In place of calculations or measurements, all entries below give a machine-learned model's estimate of what the named method would yield. Some random noise has been added.

Our surrogate r2SCAN estimate of the interface segregation energy (referenced to the dopant inside the semiconductor, negative if the best interface site attracts it) for the La/Ge(111) interface with one Bi atom in place of a host Ge atom (remark: an idealized interface) is -2.67 eV.
The entry for BeO containing the Te_O substitutional defect and Pt at an interstitial site as nearest neighbours (remark: all defects neutral) records the surrogate HSE06 pairwise binding energy as 2.4 eV.
The surrogate HSE06 prediction for the interstitial-to-cluster binding energy of the defect in Ge (Fd-3m) made by adding one Pt atom in an interstitial position to the vacancy-centred Be3V cluster (remark: all defects neutral) is about 3.84 eV.
Result for a single vanadium interstitial as a nearest neighbour of Hf on the Ge sublattice in SiGe, ordered as zinc blende (the real alloy is random), surrogate HSE06 level, neutral-state binding energy: 1.27 eV.
For the segregation energy (negative when the best interface site is more stable than a site inside the semiconductor) of Zr at an interstitial site located at the Si(001)/TiCu boundary (remark: an idealized interface), surrogate r2SCAN yields -2.9 eV.
This section concerns the C-on-Ge substitution at the boundary between Ge(110) and a film of PtSi (remark: an idealized interface), whose bulk-to-interface segregation energy in surrogate r2SCAN is about -0.2 eV.
Modelling the 1NN complex of an extra Na atom between lattice sites with a single C atom replacing O in La2O3 with surrogate HSE06, one finds that the defect-pair binding energy (all species neutral, positive for attraction) is 3.07 eV.
With surrogate r2SCAN, the dopant segregation energy (best interface site relative to the semiconductor interior, negative if the interface is preferred) for Zr at an interstitial site located at the Si(111)/BaGe boundary (remark: an idealized interface) is about -0.4 eV.
